Compound	Space group	Case	Theory	Remark	Result
cubic YPt3(110)/monoclinic LuTaO4(11-1) interface	-	-	ML-r2SCAN+rVV10 with HSE06 band edges	this method failed a lab check	electron injection barrier 1.86 eV
Rh2Ge3Se3	R-3	O on Se's site, in the growth that favours it most	ML-r2SCAN with HSE06 band edges	further charges may be stable	formation energy ΔEf with the Fermi level at the center of the bandgap 1.68 eV
Ba3TeF3	#148	at 300 kelvin	ML-r2SCAN+rVV10	-	lattice thermal conductivity without isotope scattering 2.38 W/(m·K)
(NH4)2CaCl5·H2O	Pnma	-	ML-r2SCAN+U+rVV10	-	average electron effective mass 0.53 m_e
molybdenum-hafnium glass (58 at.% Mo and 42 at.% Hf)	-	-	ML-r2SCAN meta-GGA	a learned potential made the glass	ρ 11.95 g/cm³
Ru alloyed with K (T = 750 K)	-	-	ML-r2SCAN meta-GGA	-	free energy change per solute atom on segregation from the bulk to grain boundaries -1.70 eV
tetragonal PbClF(001)/antifluorite K2Te(111) stack	-	-	ML-r2SCAN+rVV10 with HSE06 band edges	-	ΔEv (PbClF relative to K2Te) -3.58 eV
Ta2C(0001) with a Pt(001) overlayer	-	-	ML-r2SCAN+rVV10	this method failed a lab check	W_sep 6.35 J m-2
Ba3Ir2O9	R-3c	-	ML-r2SCAN+rVV10	-	hole effective mass 5.0 m_e
CrY8	#189	-	ML-r2SCAN meta-GGA	-	ΔEf 0.08 eV per atom
Ti-terminated Ti2GaC(0001) with a CuZn(110) overlayer	-	-	ML-r2SCAN+rVV10	this method failed a lab check	W_sep 4.07 J m-2
a-SiO2/a-HfO2 interface with CeO_x interlayer (Ce dose 10.9×10¹⁴ cm⁻²)	-	-	ML-r2SCAN meta-GGA	a learned potential made the glass; this method failed a lab check; the HfO2 is largely crystalline	ΔVth -0.486 V
Ti15O16	#2	-	ML-r2SCAN+U+rVV10	-	K0 203 GPa
BaSnO3/KTa0.25Nb0.75O3 on SrSnO3(001)	-	-	an ML model of a dielectric-dependent hybrid with spin–orbit coupling	this method failed a lab check	ΔEc (KTa0.25Nb0.75O3 relative to BaSnO3) 0.04 eV
Al2O3 with a Bi3Ga metal gate, with 2 O/nm² at the interface	-	-	ML-r2SCAN meta-GGA	a learned potential made the glass	unrelaxed interfacial separation energy per unit area 1.31 J m-2
amorphous SiO2/HfO2 gate stack with 75% Ca–25% Ga oxide dipole layer	-	-	ML-r2SCAN meta-GGA	a learned potential made the glass; this method failed a lab check; the HfO2 is largely crystalline	ΔVth -0.661 V
diamond-type C(110) with a CuZn(110) overlayer	-	-	ML-r2SCAN+rVV10	this method failed a lab check	W_sep 3.29 J m-2
amorphous Si77Ta23 oxynitride with 23% N	-	-	an ML model of a learned potential	-	ρ 3.69 g/cm³
BiOCl(001) with a Ba(110) overlayer	-	-	ML-r2SCAN+rVV10 with HSE06 band edges	-	electron injection barrier -0.15 eV
HfPtSi2	Pnma	-	ML-r2SCAN meta-GGA	-	bulk resistivity at room temperature 45.4 μΩ-cm
CsFr2Sb	#225	(110) slab	an ML model of the study of adsorption in HSE06 (starting from r2SCAN's structures)	-	ΔE_O* (HSE06) 0.40 eV
MnLaF6	#14	-	ML-r2SCAN+U and HSE06	-	electronic contribution to the dielectric constant 2.42
GaGe2Te4PdPt2	Pm	neutral Ge vacancy, Ge-rich	ML-r2SCAN meta-GGA	-	defect formation enthalpy ΔHf 1.35 eV
gallium-silicon-tellurium glass (6 at.% Ga, 13 at.% Si and 81 at.% Te)	-	-	ML-r2SCAN+D3	a learned potential made the glass	E_form 0.03 eV per atom
ZnP2S6	C2/c	Fe on Zn's site	ML-HSE06 hybrid DFT	further charges may be stable	(0/+) donor level above the valence band 0.28 eV
Cs2PtGe2	P-1	(1-13) surface	ML-r2SCAN+rVV10	-	work function 2.00 eV
Al2Ga4O9	#165	Ti incorporated on the Al sublattice (TiAl)	ML-DD-RSH-CAM	further charges may be stable	(−/0) acceptor level above the valence band 6.49 eV
Si23.1Al10.8Y2.2O60N3.8 glass	-	-	ML-r2SCAN meta-GGA	a learned potential made the glass	estimated energy gap including band tails 4.14 eV
Li2MgSc4Ge2Hf6O24	P-1	-	ML-PBE0	-	ΔEf -3.21 eV per atom
PbTiO3 (lead titanate)	#87	F incorporated on the O sublattice (FO), growth conditions giving the lowest defect formation energy	ML-r2SCAN with HSE06 band edges	further charges may be stable	formation energy ΔEf with the Fermi level at the center of the bandgap -0.43 eV
scheelite-type SrZnF4(001)/tetragonal SrWO4(001) stack	-	-	ML-r2SCAN+rVV10 with HSE06 band edges	-	ΔEv (SrZnF4 relative to SrWO4) -1.58 eV
MnZnPd2S4	#42	-	ML-HSE06 hybrid DFT	-	estimated Eg 0.00 eV